Values estimated by a neural network for real and hypothetical materials (not simulated directly):

Crystal  Symmetry  Method  Refractive index at long wavelengths
BaAl2Tl2As4O18  P2/m  ML-r²SCAN shifted to the HSE06 gap  1.81
RbBrO4 (rubidium perbromate)  Pnma  ML-r²SCAN shifted to the HSE06 gap  1.61
thallium manganese molybdenum oxide TlMnMoO6  R3m  ML-r²SCAN shifted to the HSE06 gap  2.47
TlScTe2  R-3m  ML-r²SCAN+rVV10 shifted to the HSE06 gap  3.22
calcium indium selenide CaIn2Se4  Pnma  ML-r²SCAN shifted to the HSE06 gap  2.79
Cs3LiTl2F12  Cc  ML-r²SCAN shifted to the HSE06 gap  1.60
Sn14H14N4O2  P-1  ML-r²SCAN+rVV10 shifted to the HSE06 gap  2.84
thallium mercury molybdenum chloride Tl2HgMoCl8  P-1  ML-r²SCAN+rVV10 shifted to the HSE06 gap  2.10